A fitted model's guesses for materials that may not exist

[ML-HSE06 + spin-orbit coupling] interface of InAs1−xSbx (x = 0.125) with InAs1−xPx (x = 0.9375), pseudomorphic on Ge(001) (remark: this method failed a lab check): CBO (InAs0.0625P0.9375 relative to InAs0.875Sb0.125) = 0.42 eV
[ML-HSE06 + spin-orbit coupling] interface of In0.1875Al0.5Ga0.3125N with InxGa1−xN (x = 0.0625), pseudomorphic on Al0.625Ga0.375N(10−10) (remark: this method failed a lab check): CBO (In0.0625Ga0.9375N relative to In0.1875Al0.5Ga0.3125N) = -0.13 eV
[ML-HSE06 + spin-orbit coupling] interface of InxGa1−xAs (x = 0.4375) with AlxGa1−xAs (x = 0.6875), pseudomorphic on In0.625Ga0.375As(001) (remark: this method failed a lab check): CBO (Al0.6875Ga0.3125As relative to In0.4375Ga0.5625As) = 0.71 eV
[ML-HSE06 + spin-orbit coupling] interface of In0.125Al0.6875Ga0.1875N with AlxGa1−xN (x = 0.1875), pseudomorphic on GaN(10−10) (remark: this method failed a lab check): CBO (Al0.1875Ga0.8125N relative to In0.125Al0.6875Ga0.1875N) = -0.14 eV
[ML-HSE06 + spin-orbit coupling] interface of InxGa1−xAs (x = 0.4375) with InP, pseudomorphic on In0.6875Al0.3125P(001) (remark: this method failed a lab check): CBO (InP relative to In0.4375Ga0.5625As) = 0.23 eV
[ML-HSE06 + spin-orbit coupling] AlP0.8125Sb0.1875/MgS on In0.125Al0.875As(001) (remark: this method failed a lab check): CBO (MgS relative to AlP0.8125Sb0.1875) = 0.56 eV
[ML-HSE06 + spin-orbit coupling] interface of CdS1−xSex (x = 0.6875) with HgSe, pseudomorphic on GaSb(110) (remark: this method failed a lab check): CBO (HgSe relative to CdS0.3125Se0.6875) = -0.85 eV
[ML-HSE06 + spin-orbit coupling] GaP/In0.4375Ga0.5625P on GaP(001) (remark: this method failed a lab check): CBO (In0.4375Ga0.5625P relative to GaP) = -0.12 eV
[ML-HSE06 + spin-orbit coupling] interface of InAs1−xPx (x = 0.875) with HgxMg1−xS (x = 0.375), pseudomorphic on InP(001) (remark: this method failed a lab check): CBO (Hg0.375Mg0.625S relative to InAs0.125P0.875) = 0.02 eV
[ML-HSE06 + spin-orbit coupling] interface of InxGa1−xP (x = 0.5) with CdxMg1−xS (x = 0.25), pseudomorphic on GaAs(001) (remark: this method failed a lab check): CBO (Cd0.25Mg0.75S relative to In0.5Ga0.5P) = 0.08 eV
[ML-HSE06 + spin-orbit coupling] interface of In0.1875Al0.8125P0.4375Sb0.5625 with Hg0.375Zn0.25Cd0.375S0.75Te0.25, pseudomorphic on ZnSe0.3125Te0.6875(110) (remark: this method failed a lab check): CBO (Hg0.375Zn0.25Cd0.375S0.75Te0.25 relative to In0.1875Al0.8125P0.4375Sb0.5625) = -1.08 eV
[ML-HSE06 + spin-orbit coupling] interface of InxGa1−xAs (x = 0.9375) with InxAl1−xAs (x = 0.5), pseudomorphic on In0.125Al0.875As(001) (remark: this method failed a lab check): CBO (In0.5Al0.5As relative to In0.9375Ga0.0625As) = 0.73 eV
[ML-HSE06 + spin-orbit coupling] interface of In0.375Ga0.625As0.875Sb0.125 with InxAl1−xAs (x = 0.4375), pseudomorphic on InP(001) (remark: this method failed a lab check): CBO (In0.4375Al0.5625As relative to In0.375Ga0.625As0.875Sb0.125) = 0.57 eV
[ML-HSE06 + spin-orbit coupling] interface of GaAs with Al0.3125Ga0.6875As0.75P0.25, pseudomorphic on Al0.5Ga0.5P(001) (remark: this method failed a lab check): CBO (Al0.3125Ga0.6875As0.75P0.25 relative to GaAs) = -0.06 eV
[ML-HSE06 + spin-orbit coupling] interface of Si1−xGex (x = 0.90625) with Si1−xGex (x = 0.4375), pseudomorphic on AlAs0.8125P0.1875(001) (remark: this method failed a lab check): CBO (Si0.5625Ge0.4375 relative to Si0.09375Ge0.90625) = -0.33 eV
[ML-HSE06 + spin-orbit coupling] interface of AlxGa1−xAs (x = 0.125) with Zn0.875Mg0.125S0.3125Te0.6875, pseudomorphic on InP(001) (remark: this method failed a lab check): CBO (Zn0.875Mg0.125S0.3125Te0.6875 relative to Al0.125Ga0.875As) = 0.58 eV